* orthorhombic nickel diarsenide [Pnnm, No. 58]: ML-r2SCAN meta-GGA phonon free energy at 298 K -6 meV/atom
* monoclinic Dy₇Co₄SnGe₁₂ [Cm, No. 8]: ML-r2SCAN meta-GGA smallest principal plasma frequency 1.6 eV
* hexagonal SSnO₃ [P6₃, No. 173]: ML-r2SCAN meta-GGA in-plane (ab) electron effective mass 1.3 m0
* tetragonal Sr₂MgAg₇ [P4̄m2, No. 115]: ML-r2SCAN meta-GGA ε″ (interband, 1.5 eV) 14
* monoclinic LaCuTeSe [P2₁/c, No. 14]: ML-r²SCAN+rVV10 and r²SCAN hole–LO-phonon Fröhlich coupling αh 0.7
* orthorhombic Sb₂P₂Ru₂PbS₁₆ [Amm2, No. 38]: ML-r²SCAN+U spacing between the uppermost valence band and the next one of like spin 0.02 eV
* Sc4IrRh2 [R-3m]: ML-r2SCAN meta-GGA ε″ (interband, 1.5 eV) 27
* monoclinic Nb₂Al [Cm, No. 8]: ML-r2SCAN meta-GGA unscreened Drude plasma frequency ħω_p 3.2 eV